Machine-learning estimates, not calculations

{"formula": "zircon-type HfSiO4", "case": "gallium-sulfur pair (Ga_Si–S_O)", "xc": "surrogate HSE06", "remark": "shallow levels aren't counted", "transition level above valence band (-1/-3) [eV]": 6.98}
{"formula": "monoclinic HfO2", "case": "zirconium-chromium pair (Zr_Hf–Cr_i)", "xc": "ML-predicted HSE06", "remark": "shallow levels aren't counted", "transition level below conduction band (+1/0) [eV]": 1.96}
{"formula": "hexagonal BN", "case": "iron-sulfur pair (Fe_B–S_N)", "xc": "estimated HSE06", "remark": "shallow levels aren't counted", "transition level above valence band (+1/0) [eV]": 1.77}
{"formula": "β-Ga2O3", "case": "molybdenum-zirconium pair (Mo_Ga–Zr_Ga)", "xc": "ML-HSE06", "remark": "shallow levels aren't counted", "transition level below conduction band (+2/+1) [eV]": 1.42}
{"formula": "gallium nitride GaN", "case": "germanium-phosphorus pair (Ge_Ga–P_Ga)", "xc": "estimated HSE06", "binding energy (positive if they attract) (Ge_Ga(+1) + P_Ga(0) → Ge_Ga–P_Ga(+1)) [eV]": 0.27}
{"formula": "SiC", "sg": "F-43m", "case": "O migration by the vacancy mechanism, 3C, on Si's site, paired with a vacancy of Si, charge -2", "xc": "ML-HSE06", "migration barrier [eV]": 5.64}
{"formula": "zinc oxide ZnO", "case": "sodium-nickel pair (Na_i–Ni_i)", "xc": "surrogate HSE06", "binding energy (positive if they attract) (Fermi level at the conduction band's bottom) [eV]": 0.1}
{"formula": "HfZrO4", "sg": "Pc", "case": "Na on Zr's site next to P on Hf's site, an ordered alloy", "xc": "ML-estimated HSE06", "remark": "shallow levels aren't counted", "transition level above valence band (0/-2) [eV]": 1.57}
{"formula": "rutile SnO2", "case": "chlorine-manganese pair (Cl_O–Mn_Sn)", "xc": "surrogate HSE06", "binding energy (positive if they attract) (Cl_O(+1) + Mn_Sn(0) → Cl_O–Mn_Sn(+1)) [eV]": 0.37}
{"formula": "2H-MoS2", "case": "titanium-lithium pair (Ti_Mo–Li_i)", "xc": "ML-predicted HSE06", "binding energy (positive if they attract) (Fermi level at the conduction band's bottom) [eV]": 0.91}
{"formula": "low quartz (SiO2)", "case": "zinc-vacancy pair (Zn_Si–Va_O)", "xc": "ML-HSE06", "binding energy (positive if they attract) (Fermi level at mid-gap) [eV]": 2.29}
{"formula": "m-ZrO2", "case": "phosphorus-tungsten pair (P_Zr–W_Zr)", "xc": "estimated HSE06", "binding energy (positive if they attract) (P_Zr(+1) + W_Zr(+2) → P_Zr–W_Zr(+3)) [eV]": 0.46}
{"formula": "cubic Sc2O3", "case": "arsenic-cobalt pair (As_O–Co_i)", "xc": "ML-predicted HSE06", "remark": "shallow levels aren't counted", "transition level above valence band (+2/+1) [eV]": 2.3}
{"formula": "α-Al2O3", "case": "iron-lithium pair (Fe_Al–Li_Al)", "xc": "ML-HSE06", "binding energy (positive if they attract) (Fe_Al(+1) + Li_Al(+1) → Fe_Al–Li_Al(+2)) [eV]": 0.37}
{"formula": "Si", "case": "chlorine-iron pair (Cl_Si–Fe_i)", "xc": "ML-estimated HSE06", "binding energy (positive if they attract) (between neutral defects) [eV]": 1.17}
{"formula": "indium gallium zinc oxide InGaZnO4", "sg": "P2/m, no. 10", "case": "potassium-silicon pair (K_Ga–Si_In), ordered alloy structure", "xc": "ML-predicted HSE06", "binding energy (positive if they attract) (between neutral defects) [eV]": 3}